Machine-learning estimates for known or invented materials (not simulated directly).

ML-r2SCAN meta-GGA predicts that monoclinic Sr2Tl3Fe6Cu11Te6S12 [Pm] has an estimated electronic band gap of 0.20 eV.
ML-r²SCAN+rVV10 gives the (100) surface of Cs2MnBe2Te4 [P-1] a surface formation energy of 0.26 J/m².
ML-r2SCAN meta-GGA predicts that monoclinic Sr2SbF [C2/m] has an incompressibility of 35.7 GPa.
ML-r2SCAN meta-GGA gives WC on ZnS(001) a specific interfacial energy of 2.38 J/m².